Estimated by a model fitted to DFT

Q: What does ML-predicted HSE06 give for the potassium–boron complex (K_Al–B_Al) in alpha-Al2O3 (space group R-3c) (remark: shallow levels aren't counted)?
A: The (3+/2+) charge transition level above the VBM is 0 eV.

Q: What does ML-HSE06 give for Au_i diffusion in polar orthorhombic HfO2 (space group Pca2_1) (q=+2)?
A: The migration barrier is 1.81 eV.

Task: estimate the surrogate HSE06 result for vanadium on the silicon site complexed with gallium on the silicon site in 4H-SiC (space group P6_3mc).
Answer: E_bind (positive means attraction) for (Ga_Si–vanadium_Si)^{1-} formed from Ga_Si^{1-} + vanadium_Si^{0} 0.13 eV

Q: What does ML-estimated HSE06 give for the lithium–fluorine complex (Li_Ge–F_O) in quartz-type GeO2?
A: The E_bind (positive means attraction) for (F_O–Li_Ge)^{0} formed from F_O^{1+} + Li_Ge^{1-} is 2.49 eV.